Predictions of a model fitted to DFT for real and hypothetical materials (not first-principles results).

Calculations on the (0 0 1) surface of RbGa2TaO6 (Cmcm, No. 63) with ML-r2SCAN+rVV10 yield an ionization energy of 4.94 eV.
With ML-r2SCAN+U+rVV10, we obtain for the (1 0 5) surface of MgBi2O4 (I41/amd, No. 141) an ionization energy of 5.39 eV.
Calculations on the (110) surface of Cs8Ga5H15 (Fd-3) with ML-DFT-r2SCAN yield an ionization energy of 3.64 eV.
With ML-DFT-r2SCAN, we obtain for the (1 0 3) surface of Be6GeSi2Se12 (I-42m, No. 121) an ionization energy of 5.85 eV.
Calculations on the (2 2 -1) surface of Gd3(BO3)2F3 (C2/c, No. 15) with ML-DFT-r2SCAN yield an ionization energy of 6.61 eV.
Calculations on the (0001) surface of Cr3H3AlLaO6 (P-3, No. 147) with ML-r2SCAN+U+rVV10 yield an ionization energy of 4.27 eV.
With ML-r2SCAN+rVV10, we obtain for the (0001) surface of CaNi7C32O32 (R3) an ionization energy of 6.07 eV.
With ML-DFT-r2SCAN, we obtain for the (0 1 0) surface of LiRaBS3 (P21/c, No. 14) an ionization energy of 5.30 eV.
Calculations on the (11-20) surface of Be3Al2S6 (P-3, No. 147) with ML-DFT-r2SCAN yield an ionization energy of 6.56 eV.
Calculations on the (2 1 0) surface of NpPS4 (I41/acd, No. 142) with ML-r2SCAN+rVV10 yield an ionization energy of 5.54 eV.
With ML-r2SCAN+rVV10, we obtain for the (110) surface of SrGeSe2 (C2/c) an ionization energy of 4.61 eV.
With ML-DFT-r2SCAN, we obtain for the (1 1 1) surface of KSiTe (Fm-3, No. 202) an ionization energy of 3.81 eV.
With ML-r2SCAN+rVV10, we obtain for the (3 1 3) surface of Cd14TiSe16 (P-42m, No. 111) an ionization energy of 5.86 eV.
With ML-DFT-r2SCAN, we obtain for the (1 1 1) surface of bixbyite-type iron sesquioxide an ionization energy of 5.94 eV.
Calculations on the (1 0 0) surface of Ho2Hf3O7Se2 (Cmc21, No. 36) with ML-DFT-r2SCAN (remark: 4f levels left out) yield an ionization energy of 6.54 eV.
Calculations on the (0001) surface of Mg4CaO4(OH)2 (P-3m1) with ML-r2SCAN+U+rVV10 yield an ionization energy of 3.71 eV.
With ML-DFT-r2SCAN, we obtain for the (0 0 1) surface of Ca2GeO4 (dicalcium germanate) (I4/mmm, No. 139) an ionization energy of 4.57 eV.
Calculations on the (101) surface of SrZnCl4 (I41/a) with ML-r2SCAN+rVV10 yield an ionization energy of 7.63 eV.
With ML-r2SCAN+rVV10, we obtain for the (0 1 0) surface of Ti2Sn3O10 (Cmm2, No. 35) an ionization energy of 7.70 eV.
Calculations on the (1 0 1) surface of YTa(PO4)2(SO4) (Cc, No. 9) with ML-r2SCAN+D4 yield an ionization energy of 7.49 eV.
With ML-DFT-r2SCAN, we obtain for the (0001) surface of BaPtNpO6 (P312, No. 149) an ionization energy of 3.22 eV.
Calculations on the (0001) surface of Na3Mo2O7Br (P63/mmc) with ML-r2SCAN+rVV10 yield an ionization energy of 6.82 eV.
Calculations on the (010) surface of K2Cd(TeO4)2·2H2O (P-1) with ML-DFT-r2SCAN yield an ionization energy of 6.19 eV.
Calculations on the (0001) surface of Mg3SeS2 (P-3m1, No. 164) with ML-r2SCAN+D4 yield an ionization energy of 6.10 eV.
Calculations on the (1 0 0) surface of NaBrF4 (sodium tetrafluorobromate(III)) (I4/mcm, No. 140) with ML-r2SCAN+rVV10 yield an ionization energy of 8.02 eV.
Calculations on the (0001) surface of SnOBr2 (P63/mmc, No. 194) with ML-r2SCAN+rVV10 yield an ionization energy of 7.22 eV.
Calculations on the (10-10) surface of PbReCl6 (P-3, No. 147) with ML-r2SCAN+rVV10 yield an ionization energy of 6.80 eV.
With ML-r2SCAN+rVV10, we obtain for the (2 1 3) surface of KBa2SbS5 (I4/mcm, No. 140) an ionization energy of 4.51 eV.
Calculations on the (2 -1 1) surface of Nd2YB6Rh3O18 (P-1, No. 2) with ML-DFT-PBEsol (remark: 4f levels left out) yield an ionization energy of 5.16 eV.
Calculations on the (100) surface of Li3InTe3 (P213) with ML-DFT-r2SCAN yield an ionization energy of 5.51 eV.
With ML-r2SCAN+U+rVV10, we obtain for the (0 0 1) surface of Tl6O7 (C2, No. 5) an ionization energy of 5.49 eV.
With ML-DFT-r2SCAN, we obtain for the (1 1 0) surface of ordered Cd0.5Hg0.5Te (I-42d, No. 122) an ionization energy of 5.35 eV.